# Values estimated by a neural network (not first-principles results)

ML-r2SCAN+rVV10 predicts that amorphous Sr52C27Ca21 oxynitride with 20% N (remark: a learned potential made the glass) has a Young's modulus of 53 GPa. ML-r2SCAN meta-GGA predicts that amorphous Ni55Ba38Si7 (remark: a learned potential made the glass; the modulus is about 15% above a fully relaxed glass's) has a Young's modulus of 28.9 GPa. ML-r2SCAN+rVV10 gives glassy W$_{4}$C$_{78}$O$_{4}$H$_{14}$ (at.%, density 2.649 g/cm³) (remark: a learned potential made the glass) a Young's modulus of 422 GPa. ML-r2SCAN meta-GGA gives amorphous Pt54Si24Zn22 (remark: a learned potential made the glass; the modulus is about 15% above a fully relaxed glass's) a Young's modulus of 106 GPa. ML-r2SCAN+rVV10 gives glassy Zr$_{0.82}$Mg$_{0.1}$Si$_{0.08}$O$_{0.76}$N$_{0.76}$ (remark: a learned potential made the glass) a Young's modulus of 147 GPa. ML-r2SCAN+rVV10 gives amorphous Sb41As15S44 (remark: a learned potential made the glass) a Young's modulus of 22.0 GPa. ML-r2SCAN+rVV10 gives glassy (Al$_{2}$O$_{3}$)$_{0.57}$(P$_{2}$O$_{5}$)$_{0.23}$(Na$_{2}$O)$_{0.2}$ (remark: a learned potential made the glass) a Young's modulus of 79 GPa. ML-r2SCAN+rVV10 gives glassy (HfO$_{2}$)$_{0.5}$(ZrO$_{2}$)$_{0.33}$(TiO$_{2}$)$_{0.17}$ (remark: a learned potential made the glass) a Young's modulus of 142 GPa. ML-r2SCAN+rVV10 gives glassy (In$_{2}$O$_{3}$)$_{0.361}$(SnO$_{2}$)$_{0.49}$(SiO$_{2}$)$_{0.15}$ (remark: a learned potential made the glass) a Young's modulus of 109 GPa. ML-r2SCAN meta-GGA predicts that amorphous W69B31 (remark: a learned potential made the glass; the modulus is about 15% above a fully relaxed glass's) has a Young's modulus of 285 GPa. ML-r2SCAN+rVV10 predicts that glassy Si$_{0.65}$Al$_{0.15}$Y$_{0.1}$Na$_{0.1}$O$_{1.255}$N$_{0.314}$ (remark: a learned potential made the glass) has a Young's modulus of 99 GPa. ML-r2SCAN meta-GGA predicts that non-crystalline Fe$_{77}$Hf$_{11}$B$_{12}$ (at.%) (remark: a learned potential made the glass; the modulus is about 15% above a fully relaxed glass's) has a Young's modulus of 145 GPa. ML-r2SCAN+rVV10 gives amorphous Sn42Ni49H9 at 2.310 g/cm³ (remark: a learned potential made the glass) a Young's modulus of 88 GPa. ML-r2SCAN+rVV10 gives glassy (ZnO)$_{0.837}$(SiO$_{2}$)$_{0.143}$(La$_{2}$O$_{3}$)$_{0.02}$ (remark: a learned potential made the glass) a Young's modulus of 86 GPa. ML-r2SCAN+rVV10 gives glassy (Bi$_{2}$O$_{3}$)$_{0.455}$(HfO$_{2}$)$_{0.374}$(Al$_{2}$O$_{3}$)$_{0.171}$ (remark: a learned potential made the glass) a Young's modulus of 71 GPa. ML-r2SCAN+rVV10 gives amorphous As40Ga23Te37 (remark: a learned potential made the glass) a Young's modulus of 28.9 GPa.